Task: estimate the ML-HSE06 result for the rubidium nickel tribromide(11-20) surface (P6_3/mmc) (from the bulk band edges).
Answer: IP 6.99 eV

Task: estimate the ML-HSE06 result for the Ca9Dy2Lu4O18(110) surface (P2) (from the bulk band edges) (remark: 4f levels left out).
Answer: IP 5.42 eV